# Output of a DFT surrogate

silver niobate/K0.5Na0.5NbO3 heterojunction, (001) orientation, at the in-plane lattice constant of LaAl0.75Ga0.25O3; an ML model of a dielectric-dependent hybrid with spin–orbit coupling (remark: this method failed a lab check); electron barrier from the first layer into the second 0.1 eV
lanthanum gallate/sodium antimonate heterojunction, (001) orientation, at the in-plane lattice constant of K0.5Ag0.5SbO3; an ML model of a dielectric-dependent hybrid with spin–orbit coupling (remark: this method failed a lab check); electron barrier from the first layer into the second -3.1 eV
β-Al0.5In0.25Ga1.25O3/β-Al0.5Ga1.5O3 on β-Al0.25In0.25Ga1.5O3(−201); an ML model of a dielectric-dependent hybrid with spin–orbit coupling (remark: this method failed a lab check); electron barrier from the first layer into the second 0.0 eV
CaSn0.25Ti0.75O3/PbHf0.25Ti0.75O3 heterojunction, (001) orientation, at the in-plane lattice constant of LaScO3; an ML model of a dielectric-dependent hybrid with spin–orbit coupling (remark: this method failed a lab check); electron barrier from the first layer into the second -0.3 eV
yttrium scandate/La0.5Bi0.5ScO3 heterojunction, (001) orientation, at the in-plane lattice constant of Ba0.5Pb0.5TiO3; an ML model of a dielectric-dependent hybrid with spin–orbit coupling (remark: this method failed a lab check); electron barrier from the first layer into the second -2.0 eV
BiGaO3/strontium stannate heterojunction, (001) orientation, at the in-plane lattice constant of NaSbO3; an ML model of a dielectric-dependent hybrid with spin–orbit coupling (remark: this method failed a lab check); electron barrier from the first layer into the second -0.1 eV
Sr0.5Pb0.5Zr0.25Ti0.75O3/KNbO3 on SrTiO3(001); an ML model of a dielectric-dependent hybrid with spin–orbit coupling (remark: this method failed a lab check); electron barrier from the first layer into the second -0.7 eV
silver niobate/cesium niobate heterojunction, (001) orientation, at the in-plane lattice constant of NaTa0.25Sb0.75O3; an ML model of a dielectric-dependent hybrid with spin–orbit coupling (remark: this method failed a lab check); electron barrier from the first layer into the second 0.1 eV
SrZrO3/SrSn0.25Ti0.75O3 on KNbO3(001); an ML model of a dielectric-dependent hybrid with spin–orbit coupling (remark: this method failed a lab check); electron barrier from the first layer into the second -1.6 eV
β-AlGaO3/β-(Al0.375Ga0.625)2O3 heterojunction, (−201) orientation, at the in-plane lattice constant of β-In0.25Ga1.75O3; an ML model of a dielectric-dependent hybrid with spin–orbit coupling (remark: this method failed a lab check); electron barrier from the first layer into the second -0.2 eV
potassium tantalate/PbHf0.25Ti0.75O3 heterojunction, (001) orientation, at the in-plane lattice constant of SrTiO3; an ML model of a dielectric-dependent hybrid with spin–orbit coupling (remark: this method failed a lab check); electron barrier from the first layer into the second -0.1 eV
BaTi0.5Ge0.5O3/Ba0.5Sr0.5Hf0.25Ti0.75O3 heterojunction, (001) orientation, at the in-plane lattice constant of CaZr0.5Ge0.5O3; an ML model of a dielectric-dependent hybrid with spin–orbit coupling (remark: this method failed a lab check); electron barrier from the first layer into the second -0.9 eV
Y0.5Bi0.5Sc0.75Lu0.25O3/KTaO3 on BiInO3(001); an ML model of a dielectric-dependent hybrid with spin–orbit coupling (remark: this method failed a lab check); electron barrier from the first layer into the second -1.2 eV
Ba0.5Ca0.5Zr0.25Sn0.75O3/lanthanum indate heterojunction, (001) orientation, at the in-plane lattice constant of BiAl0.75Sc0.25O3; an ML model of a dielectric-dependent hybrid with spin–orbit coupling (remark: this method failed a lab check); electron barrier from the first layer into the second 0.4 eV
β-Al0.25Ga1.75O3/β-In0.5Ga1.5O3 on β-Al0.75In0.5Ga0.75O3(010); an ML model of a dielectric-dependent hybrid with spin–orbit coupling (remark: this method failed a lab check); electron barrier from the first layer into the second -0.6 eV
silver niobate/CaHf0.75Ge0.25O3 heterojunction, (001) orientation, at the in-plane lattice constant of NdScO3; an ML model of a dielectric-dependent hybrid with spin–orbit coupling (remark: this method failed a lab check); electron barrier from the first layer into the second 3.1 eV
Sr0.5Pb0.5HfO3/Ba0.5Sr0.5HfO3 heterojunction, (001) orientation, at the in-plane lattice constant of BaZrO3; an ML model of a dielectric-dependent hybrid with spin–orbit coupling (remark: this method failed a lab check); electron barrier from the first layer into the second 0.6 eV
sodium antimonate/potassium tantalate heterojunction, (001) orientation, at the in-plane lattice constant of NdGaO3; an ML model of a dielectric-dependent hybrid with spin–orbit coupling (remark: this method failed a lab check); electron barrier from the first layer into the second 0.9 eV
β-Al0.75In0.25GaO3/β-(In0.25Ga0.75)2O3 heterojunction, (010) orientation, at the in-plane lattice constant of β-Ga2O3; an ML model of a dielectric-dependent hybrid with spin–orbit coupling (remark: this method failed a lab check); electron barrier from the first layer into the second -1.0 eV
Sr0.5Ca0.5TiO3/BiAlO3 on KTaO3(001); an ML model of a dielectric-dependent hybrid with spin–orbit coupling (remark: this method failed a lab check); electron barrier from the first layer into the second -0.4 eV
BaSn0.25Ti0.75O3/SrHf0.25Ti0.75O3 heterojunction, (001) orientation, at the in-plane lattice constant of LaScO3; an ML model of a dielectric-dependent hybrid with spin–orbit coupling (remark: this method failed a lab check); electron barrier from the first layer into the second 0.2 eV
BiSc0.5In0.5O3/Ca0.5Pb0.5Hf0.75Ti0.25O3 heterojunction, (001) orientation, at the in-plane lattice constant of BiGa0.25Sc0.75O3; an ML model of a dielectric-dependent hybrid with spin–orbit coupling (remark: this method failed a lab check); electron barrier from the first layer into the second 0.0 eV
β-(Al0.25Ga0.75)2O3/β-(Al0.75In0.25)2O3 heterojunction, (001) orientation, at the in-plane lattice constant of β-Al0.25Ga1.75O3; an ML model of a dielectric-dependent hybrid with spin–orbit coupling (remark: this method failed a lab check); electron barrier from the first layer into the second 0.4 eV
CaSnO3/AgSbO3 on CaHfO3(001); an ML model of a dielectric-dependent hybrid with spin–orbit coupling (remark: this method failed a lab check); electron barrier from the first layer into the second -2.4 eV
β-AlIn0.5Ga0.5O3/β-Al1.5Ga0.5O3 on β-AlGaO3(010); an ML model of a dielectric-dependent hybrid with spin–orbit coupling (remark: this method failed a lab check); electron barrier from the first layer into the second 1.6 eV
β-AlGaO3/β-AlIn0.5Ga0.5O3 on β-Al0.25Ga1.75O3(010); an ML model of a dielectric-dependent hybrid with spin–orbit coupling (remark: this method failed a lab check); electron barrier from the first layer into the second -1.1 eV
Ba0.5Pb0.5SnO3/potassium tantalate heterojunction, (001) orientation, at the in-plane lattice constant of CaSnO3; an ML model of a dielectric-dependent hybrid with spin–orbit coupling (remark: this method failed a lab check); electron barrier from the first layer into the second 0.3 eV
β-(In0.125Ga0.875)2O3/β-(Al0.375Ga0.625)2O3 heterojunction, (−201) orientation, at the in-plane lattice constant of β-In0.5Ga1.5O3; an ML model of a dielectric-dependent hybrid with spin–orbit coupling (remark: this method failed a lab check); electron barrier from the first layer into the second 0.5 eV
K0.5Na0.5TaO3/K0.5Ag0.5Ta0.5Nb0.5O3 heterojunction, (001) orientation, at the in-plane lattice constant of GdAlSe3; an ML model of a dielectric-dependent hybrid with spin–orbit coupling (remark: this method failed a lab check); electron barrier from the first layer into the second -0.5 eV
β-(Al0.375Ga0.625)2O3/β-Al0.75In0.5Ga0.75O3 heterojunction, (001) orientation, at the in-plane lattice constant of β-Ga2O3; an ML model of a dielectric-dependent hybrid with spin–orbit coupling (remark: this method failed a lab check); electron barrier from the first layer into the second -0.6 eV
β-(Al0.375Ga0.625)2O3/β-Al0.25In0.5Ga1.25O3 heterojunction, (010) orientation, at the in-plane lattice constant of β-Al0.25Ga1.75O3; an ML model of a dielectric-dependent hybrid with spin–orbit coupling (remark: this method failed a lab check); electron barrier from the first layer into the second -1.1 eV
β-Al0.25In0.25Ga1.5O3/β-Al1.25Ga0.75O3 on β-Ga2O3(010); an ML model of a dielectric-dependent hybrid with spin–orbit coupling (remark: this method failed a lab check); electron barrier from the first layer into the second 1.3 eV